Q: What does ML-HSE06 hybrid DFT give for F substituting for S in Ra₂HfS₄ (space group I4/mmm) (remark: further charges may be stable)?
A: The (+/0) thermodynamic transition level above the valence band edge is 1.8 eV.

Task: estimate the ML-HSE06 hybrid DFT result for Fe on Si's site in Ca2SiO4 (space group Pnma) (remark: further charges may be stable).
Answer: (+/0) thermodynamic transition level above the valence band edge 1.0 eV

Q: What does ML-HSE06 hybrid DFT give for O vacancy in AuHoO2 (space group Pnma) (remark: further charges may be stable; 4f levels left out)?
A: The (+/0) thermodynamic transition level above the valence band edge is 0.9 eV.

Task: estimate the ML-DD-RSH-CAM result for Nb substituting for W in barium tungstate (BaWO₄) (space group I4₁/a) (remark: further charges may be stable).
Answer: (+/0) thermodynamic transition level above the valence band edge 2.5 eV

Task: estimate the ML-DD-RSH-CAM result for N substituting for O in monoclinic barium magnesium disilicate (remark: further charges may be stable).
Answer: (+/0) thermodynamic transition level above the valence band edge 2.2 eV

Task: estimate the ML-r²SCAN with HSE06 band edges result for Nb substituting for Hf in Ag₂HfF₆ (space group P6̄2m) (remark: further charges may be stable).
Answer: (+/0) thermodynamic transition level above the valence band edge 3.2 eV

Task: estimate the ML-r²SCAN with HSE06 band edges result for interstitial O in Sb₂SiO₅ (space group C2/c) (remark: further charges may be stable).
Answer: (+/0) thermodynamic transition level above the valence band edge 0.9 eV

Q: What does ML-r²SCAN+rVV10 with HSE06 band edges give for a F-site vacancy in B₂PoF₆ (space group P3₁) (remark: further charges may be stable)?
A: The (+/0) thermodynamic transition level above the valence band edge is 0.9 eV.